Estimates, from a fitted model

Columns: ML-estimated fundamental band gap [electron volts]; ML-estimated shear modulus G [GPa]; ML-estimated highest optical phonon frequency [cm⁻¹]
KRb2BiCl6: 3.3, 7.8, 261
Ag$_{2}$In$_{2}$SiS$_{6}$: 2.4, 18, 534
CaSbS2Br: 2.1, 17, 328
AgTe$_{2}$Yb: 0.9, 19, 140
K6Ta3.11Nb0.89S22: 1.9, 11, 511
V$_{2}$SiMo$_{2}$O$_{11}$: 1.6, 40, 1035
NbTl$_{7}$Hg$_{2}$Se$_{8}$: 1.3, 10, 247
Mg0.8Sr0.2S: 4.2, 43, 346
AgRb(SbSe$_{4}$)$_{2}$: 1.5, 11, 262
NaLaMn2GeS6: 2.4, 24, 402
Dy$_{2}$S$_{0.15}$O$_{2.85}$: 4.7, 66, 616
K2TmO3: 4.2, 31, 559
Cu$_{1.99}$Zn$_{1.03}$Sn$_{0.9306}$Ge$_{0.0594}$Se$_{4}$: 1.0, 25, 243
Cs$_{3}$I$_{7}$Pt: 1.3, 5.4, 172
Ag$_{2}$GeS$_{2}$Te: 1.3, 13, 392
AsHgSe$_{3}$: 1.6, 14, 292
Zn3P2Se8: 2.2, 19, 463
MnRe2O6 [P42/mnm]: 0.59, 80, 768
Na$_{4}$SnTe$_{3}$: 1.6, 9, 180
Hg$_{0.83}$Zn$_{0.17}$Te: 0.14, 15, 174
Rb2SnI3Cl3: 1.9, 5.6, 263
CuTeS$_{4}$: 1.5, 15, 422
Tl$_{2}$SbAsSe$_{4}$: 1.1, 10, 234
In$_{0.99}$Pb$_{0.01}$GaAgSe$_{3.5}$: 1.6, 17, 252
AlAs0.99Sb0.01: 2.1, 43, 373
Sr$_{1.73}$Ca$_{0.27}$NiWO$_{6}$ [I4/m]: 3.1, 68, 857
KNd$_{2}$TlS$_{4}$: 2.5, 24, 255
SrYb$_{2}$In$_{2}$O$_{7}$: 3.7, 68, 674
K$_{1.92}$Rb$_{0.08}$Se: 2.0, 8, 142
Ga(AgTe)$_{3}$: 0.9, 12, 204
Al$_{1.2}$Ga$_{0.8}$O$_{3}$: 6.7, 120, 789
Ge(SO$_{3}$)$_{2}$: 5.8, 19, 1073